compound	symmetry	case	theory	result
NbV6Zn4Cr9N19	Pc	-	ML-DFT-r2SCAN	saturation magnetisation μ_0M_s 0.00 T
CsAgCoCl4	P21/m	-	ML-r2SCAN+U+rVV10	bandwidth of the spin-wave dispersion 1.9 meV
ordered LaGa2.5In1.5	#72	-	ML-DFT-r2SCAN	fraction of incident sunlight absorbed by an opaque specimen 34 %
As2Ni2O8Ra	#148	(0001)-oriented surface	ML-r2SCAN+U	estimated forbidden gap width at the crystal surface 3.7 eV
Cs2KO5Pu	#71	-	ML-DFT-r2SCAN	splitting between the top valence band and the next same-spin band 0.04 eV
InNi2Y	#225	-	ML-DFT-r2SCAN	ε_2 at 1.5 eV excluding the intraband (Drude) term 18
Ba7In(BO3)6	R-3	-	ML-DFT-r2SCAN	first moment of the normalized phonon density of states 423 cm-1
RbBaAlF6	C2/m	-	ML-DFT-HSE06	estimated band gap including spin-orbit coupling 9.0 eV